According to ML-HSE, N on Ga's site in La3Sc3Ga2N8 (R-3m) (remark: further charges may be stable) has a transition level above valence band (0/-1) of 1.17 eV.
At the ML-r2SCAN with HSE06 band edges level, a Ta_Sn center in zinc tin trioxide (R3c) (remark: further charges may be stable) shows a transition level above valence band (0/-1) of 3.59 eV.